ML estimates for possibly hypothetical materials:

Compound	Space group	Theory	Plasma energy [eV]
CrAu6Ti	P4/mmm	ML-r2SCAN meta-GGA	3.90
ZrV2Te6	C2/m	ML-r2SCAN+rVV10	1.96
PdCu2Zn5	I4/mmm	ML-r2SCAN meta-GGA	8.24
Dy2Mn3Ge5	P2/m	ML-r2SCAN meta-GGA	1.89